compound  theory  remark  p-type Schottky barrier height [eV]
V$_{2}$AlC–Ge(001) interface  ML-r²SCAN with HSE06 band edges  this method failed a lab check  0.13
LaCu2 on Si(001), with segregated Bi  ML-r²SCAN with HSE06 band edges  this method failed a lab check  0.89
ScRh on Si(001), with segregated P  ML-r²SCAN with HSE06 band edges  this method failed a lab check  0.84
Rh$_{2}$Sn–Si(001) interface  ML-r²SCAN with HSE06 band edges  this method failed a lab check  0.49